Estimated by a model fitted to DFT

diamond, interstitial N next to interstitial Na / ML-HSE06 / stabilization energy of the pair in N_i(+1) + Na_i(+1) → N_i–Na_i(+2) -0.24 eV
4H-SiC (P63mc), Si on C's site next to a vacancy of Si / ML-estimated HSE06 (remark: shallow levels aren't counted) / +3/+2 level, VBM-referenced 0.02 eV
rutile SnO2 (P42/mnm), one Te atom in place of a host O atom immediately neighbouring Fe substituting for Sn / surrogate HSE06 / complex binding energy for total charge 0 0.6 eV
diamond cubic Si, Cr atom occupying a Si site paired with In in place of one Si atom / estimated HSE06 / pair binding energy at total charge -1 0.33 eV
zinc-blende InP, Sc_In substitutional defect and one Li atom in place of a host In atom on neighbouring sites / ML-HSE06 / binding energy (positive if they attract) (Li_In(-1) + Sc_In(0) → Li_In–Sc_In(-1)) 0.05 eV
monoclinic ZrO2 (P21/c), Cd on the Zr sublattice paired with the Ge-on-Zr substitution at nearest-neighbour distance / ML-estimated HSE06 (remark: shallow levels aren't counted) / (+1/0) level measured from the valence band maximum 0.56 eV
2H-WS2, nearest-neighbor pair of Nb substituting for W and Mg at a W site / estimated HSE06 / energy gain upon Mg_W(-2) + Nb_W(-1) → Mg_W–Nb_W(-3) -1.12 eV
In2O3 (Ia-3), Ge atom at an interstitial site in charge state +2, bixbyite / ML-r2SCAN / migration energy 1.34 eV
rock-salt MgO, vacancy-assisted P on Mg sites (with V_Mg) [-1] / estimated r2SCAN / migration barrier 2.61 eV
zinc-blende GaAs (F-43m), nearest-neighbor pair of a missing Ga atom and Ca in place of one Ga atom / ML-predicted HSE06 (remark: shallow levels aren't counted) / transition level above valence band (-1/-2) 0.56 eV
rock-salt TiN, Na_Ti with a neighbouring V_Ti / ML-predicted r2SCAN / kinetic barrier to long-range diffusion 3.45 eV
SiGe (F-43m), interstitially diffusing Ta, q = +3, ordered zinc-blende / surrogate HSE06 / rate-limiting migration barrier 1.88 eV
orthorhombic Si2N2O, interstitial H next to interstitial Mn / ML-estimated HSE06 / complex binding energy for total charge -1 0.71 eV
zircon, ZrSiO4, 1NN complex of substitutional Ni on the Si site with a single Zn atom replacing Si / ML-predicted HSE06 / pair binding energy (Ni_Si(-1) + Zn_Si(-2) → Ni_Si–Zn_Si(-3)) -0.32 eV
wurtzite GaN, nearest-neighbor pair of a Sc atom occupying a Ga site and a Ca atom occupying a Ga site / ML-HSE06 / energy gain upon Ca_Ga(-1) + Sc_Ga(0) → Ca_Ga–Sc_Ga(-1) 0 eV
zinc-blende ZnSe (F-43m), complex of the Ti_Zn substitutional defect and substitutional Sc on the Zn site at nearest-neighbour separation / ML-estimated HSE06 (remark: shallow levels aren't counted) / thermodynamic charge transition level (+2/+1) from the valence band 1.22 eV